Surrogate-model predictions for materials that may not exist (not first-principles results)

With ML-r²SCANh, we obtain for TlInTeSe2 (No. 2) a static permittivity of 22.5. With ML-r²SCAN and r²SCAN+rVV10, we obtain for SrCa5S6 (No. 3) a static permittivity of 10.8. Calculations on NaGaCo3F10 (No. 35) with ML-r²SCAN+U and PBEsol+U yield a static permittivity of 6.7. With ML-r²SCANh, we obtain for ScNb3S6 (P-1) a static permittivity of 17.8. With ML-r²SCAN+rVV10 and PBEsol, we obtain for Ge2SiS6 (No. 68) a static permittivity of 8.1. With ML-r²SCAN+U and HSE06, we obtain for Mn2SiO5 (No. 2) a static permittivity of 10.6. With ML-r²SCAN and r²SCAN+rVV10, we obtain for Cs2SiP2 (No. 72) a static permittivity of 9.5. Calculations on MnPdF4 (No. 148) with ML-r²SCAN+U and HSE06 yield a static permittivity of 6.7.